{"compound": "Au3 Cu1 Ti2", "space_group": "Fmmm", "method": "ML-r2SCAN", "plasma energy [eV]": 3.45}
{"compound": "Al(001)/YVO4(110)", "method": "ML-r²SCAN+rVV10 with HSE06 band edges", "Schottky barrier height for electrons [eV]": 0.27}
{"compound": "Cr1 O3", "space_group": "P4/nmm", "method": "ML-r2SCAN", "hole effective mass [m₀]": 2.96}
{"compound": "La2CdRhO6", "space_group": "P21/c", "method": "ML-HSE06", "optical dielectric constant": 5.49}
{"compound": "Pt3 Si1 Y2", "space_group": "Pmna", "method": "ML-PBEsol", "predicted energy band gap [eV]": 0.00}
{"compound": "ordered Ge0.25Sn0.75O2", "space_group": "Immm", "system": "aluminum substitutional on tin", "method": "ML-HSE06", "remark": "further charges may be stable", "(0/-1) CTL above the VBM [eV]": 0.65}
{"compound": "B2 Be3 Mg1 O7", "space_group": "Cmc21", "method": "ML-r2SCAN", "electronic contribution to the dielectric constant from r2SCAN": 2.90}
{"compound": "Ca2 Co1 Rh2(110)", "space_group": "Immm", "method": "ML-RPBE", "E_ads(S) from RPBE [eV]": -2.45}
{"compound": "C26H32N2O8(011)", "space_group": "P-1", "method": "ML-r2SCAN", "IP [eV]": 5.49}
{"compound": "B5 La1 O10 Zn1", "space_group": "P21/c", "method": "ML-r2SCAN", "remark": "without LO-TO splitting", "top zone-centre optical mode [cm-1]": 1375}
{"compound": "Si0.89Mg0.11O1.282N0.405 glass", "method": "ML-r2SCAN", "remark": "a learned potential made the glass", "formation energy per atom [eV/atom]": -2.38}
{"compound": "1L Bi2Se3/CoSi2(111) interface", "method": "ML-r²SCAN+rVV10", "unrelaxed work of separation W_sep [J/m²]": 0.40}